At the ML-hybrid DFT (HSE06) level, oxygen-site carbon in trigonal magnesium orthogermanate [No. 164] (remark: further charges may be stable) shows a (0/1−) CTL above the VBM of 3.6 eV. At the ML-r²SCAN with HSE06 band edges level, magnesium-site nickel in tetragonal SrMg3TiN4 [No. 88] (remark: further charges may be stable) shows a (0/1−) CTL above the VBM of 2.4 eV. According to ML-DD-RSH-CAM, oxygen-site fluorine in orthorhombic Cs3IO5 [No. 63] (remark: further charges may be stable) has a (0/1−) CTL above the VBM of 4.4 eV. According to ML-DD-RSH-CAM, Zr on Ge's site in In2GeS4 [Pnma] (remark: further charges may be stable) has a (0/1−) CTL above the VBM of 1.6 eV. According to ML-r²SCAN with HSE06 band edges, silicon-site tin in monoclinic SrTiSiO5 [No. 15] (remark: further charges may be stable) has a (0/1−) CTL above the VBM of 4.3 eV. According to ML-r²SCAN+rVV10 with HSE06 band edges, Mg vacancy in Cu2MgSnTe4 [I-42m] (remark: further charges may be stable) has a (0/1−) CTL above the VBM of 0.1 eV. According to ML-r²SCAN+rVV10 with HSE06 band edges, indium-site magnesium in monoclinic Ag2In2SeS3 [No. 5] (remark: further charges may be stable) has a (0/1−) CTL above the VBM of 0.0 eV. According to ML-r²SCAN+rVV10 with HSE06 band edges, a vacancy on the phosphorus sublattice in monoclinic Cd5Si2Sn3As3P7 [No. 5] (remark: further charges may be stable) has a (0/1−) CTL above the VBM of 0.9 eV. At the ML-hybrid DFT (HSE06) level, a vacancy on the hydrogen sublattice in rhombohedral K2Sn(NH2)6 [No. 148] (remark: further charges may be stable) shows a (0/1−) CTL above the VBM of 2.7 eV. At the ML-r²SCAN with HSE06 band edges level, fluorine-site oxygen in cotunnite-type calcium fluoride (remark: further charges may be stable) shows a (0/1−) CTL above the VBM of 4.3 eV. According to ML-DD-RSH-CAM, interstitial hydrogen in orthorhombic K3NbSe4 [No. 62] (remark: further charges may be stable) has a (0/1−) CTL above the VBM of 2.4 eV. At the ML-hybrid DFT (HSE06) level, a vacancy on the silver sublattice in tetragonal Ag2BeSiS4 [No. 121] (remark: further charges may be stable) shows a (0/1−) CTL above the VBM of 0.2 eV. According to ML-hybrid DFT (HSE06), a vacancy on the scandium sublattice in tetragonal Ca2ScSbN4 [No. 91] (remark: further charges may be stable) has a (0/1−) CTL above the VBM of 0.9 eV. At the ML-r²SCAN with HSE06 band edges level, titanium-site cobalt in orthorhombic titania [No. 61] (remark: further charges may be stable) shows a (0/1−) CTL above the VBM of 1.5 eV. According to ML-hybrid DFT (HSE06), selenium-site phosphorus in orthorhombic SrIn2Se4 [No. 70] (remark: further charges may be stable) has a (0/1−) CTL above the VBM of 1.1 eV. According to ML-r²SCAN with HSE06 band edges, Ta on Mo's site in Cu2MoO4 [Fddd] (remark: further charges may be stable) has a (0/1−) CTL above the VBM of 0.6 eV. According to ML-hybrid DFT (HSE06), a vacancy on the selenium sublattice in hexagonal aluminum monoselenide [No. 194] (remark: further charges may be stable) has a (0/1−) CTL above the VBM of 1.5 eV. According to ML-DD-RSH-CAM, S vacancy in Cr2S3 [Pbcn] (remark: further charges may be stable) has a (0/1−) CTL above the VBM of 1.3 eV. According to ML-r²SCAN with HSE06 band edges, Sn on Bi's site in Bi3Ga5O12 [Ia-3d] (remark: further charges may be stable) has a (0/1−) CTL above the VBM of 2.3 eV. At the ML-hybrid DFT (HSE06) level, antisite phosphorus on the selenium sublattice in rhombohedral CaIn4P4Se [No. 160] (remark: further charges may be stable) shows a (0/1−) CTL above the VBM of 0.1 eV. According to ML-r²SCAN with HSE06 band edges, silicon-site aluminum in monoclinic copper zinc silicon sulfide [No. 7] (remark: further charges may be stable) has a (0/1−) CTL above the VBM of 0.2 eV. At the ML-r²SCAN with HSE06 band edges level, tin-site indium in tetragonal zinc tin phosphide [No. 122] (remark: further charges may be stable) shows a (0/1−) CTL above the VBM of 0.0 eV. At the ML-r²SCAN with HSE06 band edges level, an oxygen self-interstitial in monoclinic Y3SbO3 [No. 12] (remark: further charges may be stable) shows a (0/1−) CTL above the VBM of 0.0 eV. According to ML-r²SCAN with HSE06 band edges, gallium-site manganese in orthorhombic Zn2GaO2N [No. 36] (remark: further charges may be stable) has a (0/1−) CTL above the VBM of 2.5 eV.